crystal, symmetry, theory, result
Sb(0001)/1L-GaSe junction, -, ML-r2SCAN+rVV10, unrelaxed work of separation 0.2 J/m²
CaTi2Sb2, P-4m2, ML-r²SCAN, estimated band gap 0.0 eV